Values estimated by a neural network

LiMg2InS4 (space group I-42m, no. 121), (110) surface by ML-r²SCAN+rVV10 => surface energy σ 0.7 J m⁻²
HfSiS/1L-MoSSe (Se side down) junction by ML-r²SCAN+rVV10 => unrelaxed work of adhesion 0.3 J m⁻²
LuSi in contact with β-Ga2O3 (001) by ML-r²SCAN with HSE06 band edges (remark: this method failed a lab check) => Schottky barrier to the conduction band -0.1 eV
Li7FeCuRe2H24 (space group R-3m, no. 166) by ML-r²SCAN (remark: without LO-TO splitting) => highest phonon wavenumber at q = 0 (without LO–TO splitting) 2151 cm-1